| compound | space group | system | method | remark | result |
|---|---|---|---|---|---|
| MgO3V | R3m | - | ML-r²SCAN+U | - | predicted bandgap 0.86 eV |
| MoO6W (0001) surface | P-1 | - | ML-r²SCAN+U | - | ionization potential (IP) 8.40 eV |
| B4CaMn | Pbam | - | ML-r²SCAN | - | shear modulus of elasticity 177 GPa |
| InPS2Zn2 | P3m1 | - | ML-r²SCAN+rVV10 | - | enthalpy of formation -0.73 eV per atom |
| O3V6Zr (01-12) surface | P-3m1 | - | ML-r²SCAN | - | electron work function 3.67 eV |
| non-crystalline germanium-tellurium-selenium (48 at.% Ge, 40 at.% Te and 12 at.% Se) | - | - | ML-r²SCAN+rVV10 | a learned potential made the glass | formation energy 0.03 eV per atom |
| TiSiO4 | F-43m | Ta on O's site | ML-HSE | further charges may be stable | E(+/0) - E_VBM 3.92 eV |
| Cu3Au(111) on MoO2(010) (tugarinovite structure) | - | - | ML-r²SCAN+rVV10 | this method failed a lab check | work of separation W_sep 0.93 J/m² |
| C3Y3Zn | Pmma | - | ML-r²SCAN+rVV10 | - | shear modulus of elasticity 53 GPa |
| Cmcm ScSi(010) on Fd-3m C(110) | - | - | ML-r²SCAN+rVV10 | this method failed a lab check | work of separation W_sep 3.38 J/m² |
| AlGa3P4 | P-43m | - | ML-r²SCAN | - | electron effective mass 0.38 m_0 |
| F6Fe2Mn | P42/mnm | - | ML-r²SCAN+U and HSE06 | - | low-frequency dielectric constant 6.7 |
| Hg3Mg8MoS12 | R-3 | - | ML-r²SCAN | - | bulk modulus K 66 GPa |
| Bi2Mg2Sr | P-3m1 | V_{Bi} migration, path: the easiest | ML-HSE06 on a learned potential's paths | - | migration barrier 1.70 eV |
| In2NiBi | Cmcm | - | ML-r²SCAN | - | plasma frequency 4.87 eV |
| AcBr2F5Pb2 | P4/nmm | - | ML-r²SCAN+rVV10 | - | electron effective mass 0.49 m_0 |
| non-crystalline germanium-silicon-antimony-tellurium (6 at.% Ge, 42 at.% Si, 47 at.% Sb and 5 at.% Te) | - | - | ML-HSE | a learned potential made the glass | predicted E_gap (excl. tail states) 1.43 eV |
| AgCuF5 | P-1 | - | ML-r²SCAN | - | lattice contribution to the thermal conductivity at room temperature (directional average, single isotope per element, r2SCAN + BTE) 3.23 W/m-K |
| ZrTiNi2H6 | Amm2 | - | ML-r²SCAN | - | enthalpy of formation -0.38 eV per atom |
| Nb2AlC in contact with CdSe(0001) | - | - | ML-r²SCAN with HSE06 band edges | this method failed a lab check | n-type Schottky barrier -0.49 eV |
| Ba2La2MgO12Ti3 | R-3 | neutral V_{O} center, O-rich limit | ML-r²SCAN | - | formation energy 5.76 eV |
| DyNi2P2 | I4/mmm | (103) surface | ML-RPBE | - | adsorption energy of atomic oxygen at the GGA-RPBE level -0.71 eV |
| LuNbO4(010) [C2/c] grown on IrGe(101) [Pnma] | - | - | ML-r²SCAN+rVV10 | this method failed a lab check | work of separation W_sep 0.89 J/m² |
| TaN(11-20) [P-6m2] contact to HoNiSb(110) [F-43m], lattice match 2 | - | - | ML-r²SCAN+rVV10 with HSE06 band edges | this method failed a lab check; 4f levels left out | n-type Schottky barrier 0.18 eV |